Estimates for ideal, clean interfaces

Compound & Theory & Remark & Result \\
\hline
rhombohedral PdCoO₂(011̄2) on a cubic YPt₃(100) substrate & surrogate r2SCAN+rVV10 & - & separation work 2.56 J m⁻² \\
F-43m GaP(111)B on P-3m1 Tm2O2S(0001) & surrogate r2SCAN+rVV10 & - & separation work 0.97 J m⁻² \\
P-3m1 Ta2C(10-10) on Fm-3m Rh(110) & surrogate r2SCAN+rVV10 & - & separation work 6.47 J m⁻² \\
cubic SrPd₂(110) on a MgCu2-type ZrW₂(110) substrate & surrogate r2SCAN+rVV10 & - & separation work 4.13 J m⁻² \\
P63/mmc AuSn(10-11) on I-4 BPO4(100) & surrogate r2SCAN+rVV10 & this method failed a lab check: work of separation & separation work 0.32 J m⁻² \\
rhombohedral RbDyS₂(101̄1) on a hexagonal AlN(101̄0) substrate & surrogate r2SCAN+rVV10 & - & separation work 0.84 J m⁻² \\
orthorhombic PtSi(101) on a tetragonal BaSe₃(101) substrate & surrogate r2SCAN+rVV10 & this method failed a lab check: work of separation & separation work 1.17 J m⁻² \\
cubic YB₆(111) on a calcium ferrite-type SrIn₂O₄(100) substrate & surrogate r2SCAN+rVV10 & this method failed a lab check: work of separation & separation work 1.97 J m⁻² \\
P4/mmm FePt(101) on Pm-3n Mo3Si(111) & surrogate r2SCAN+rVV10 & - & separation work 3.95 J m⁻² \\
cubic AgBr(100) on a cubic IrP₃(100) substrate & surrogate r2SCAN+rVV10 & - & separation work 0.78 J m⁻² \\
B2 YbIn(100) on a CsCl-type TiTc(111) substrate & surrogate r2SCAN+rVV10 & - & separation work 3.34 J m⁻² \\
face-centered cubic Al(100) on a tetragonal Hf₃Si₂(111) substrate & surrogate r2SCAN+rVV10 & - & separation work 3.11 J m⁻² \\
α-GaGeTe(0001) on a cubic K₂Pt(111) substrate & surrogate r2SCAN+rVV10 & - & separation work 0.27 J m⁻² \\
P42/mnm TaO2(110) on Fm-3m Pd(100) & surrogate r2SCAN+rVV10 & - & separation work 2.09 J m⁻² \\
Pt(111) on Ta2C(0001) (anti-CdI2 structure) & surrogate r2SCAN+rVV10 & this method has passed no lab check, and failed one on pairs that react & ideal work of separation (W_sep) 6.23 J m⁻² \\
monoclinic TaSb₂(201̄) on a hexagonal Ti(101̄0) substrate & surrogate r2SCAN+rVV10 & - & separation work 3.27 J m⁻² \\
Sr(111)–orthorhombic perovskite-structured YAlO₃(001) interface & surrogate r2SCAN+rVV10 & this method failed a lab check: a work of adhesion's change between two substrates & ideal work of separation (W_sep) 0.99 J m⁻² \\
R-3m B6P(01-12) on R-3m CsICl2(01-12) & surrogate r2SCAN+rVV10 & - & separation work 1.69 J m⁻² \\
tetragonal HfSiS(001) on an anti-ThCr2Si2-type La₂BiO₂(103) substrate & surrogate r2SCAN+rVV10 & - & separation work 0.76 J m⁻² \\
body-centered cubic Na(110) on a tetragonal CdSnAs₂(110) substrate & surrogate r2SCAN+rVV10 & this method failed a lab check: work of separation & separation work 1.2 J m⁻² \\
tetragonal Ta₅Si₃(110) on a cubic Sr₃SnO(110) substrate & surrogate r2SCAN+rVV10 & - & separation work 1.79 J m⁻² \\
Pd(001)–rhombohedral perovskite-structured LaAlO₃(101̄0) interface & surrogate r2SCAN+rVV10 & this method failed a lab check: a work of adhesion's change between two substrates & ideal work of separation (W_sep) 1.24 J m⁻² \\
body-centered cubic W(111) on a tetragonal BiOF(001) substrate & surrogate r2SCAN+rVV10 & this method failed a lab check: work of separation & separation work 1.33 J m⁻² \\
Fm-3m Cu(110) on R-3m NaScO2(10-14) & surrogate r2SCAN+rVV10 & this method failed a lab check: work of separation & separation work 0.81 J m⁻² \\
Cmcm ZrSi2(001) on R-3m Sb2Te3(0001) & surrogate r2SCAN+rVV10 & this method failed a lab check: work of separation & separation work 0.67 J m⁻² \\
cubic TmAu(111) on a cubic TaIr₃(111) substrate & surrogate r2SCAN+rVV10 & - & separation work 3.59 J m⁻² \\
hexagonal WN(0001) on a cubic CsF(110) substrate & surrogate r2SCAN+rVV10 & this method failed a lab check: work of separation & separation work 0.81 J m⁻² \\
orthorhombic Fe₃Al₂Si₄(001) on a hexagonal Ti₂InN(0001) substrate & surrogate r2SCAN+rVV10 & - & separation work 4.31 J m⁻² \\
L12 ThRh₃(100) on a tetragonal MnPd(001) substrate & surrogate r2SCAN+rVV10 & - & separation work 5.7 J m⁻² \\
tetragonal Sn(110) on a GaSe(0001) (P6₃/mmc) substrate & surrogate r2SCAN+rVV10 & this method failed a lab check: work of separation & separation work 0.28 J m⁻² \\
face-centered cubic Al(110) on an orthorhombic Cu₂GeTe₃(010) substrate & surrogate r2SCAN+rVV10 & - & separation work 0.92 J m⁻² \\
I4/mcm W5Si3(101) on P-31m CaSb2O6(10-11) & surrogate r2SCAN+rVV10 & this method failed a lab check: work of separation & separation work 2.71 J m⁻² \\